Machine-learning estimates, not calculations

Q: What does ML-estimated r2SCAN+rVV10 give for cubic SrHg (110) grown on hexagonal Re (0001)?
A: The separation work is 2.37 J/m².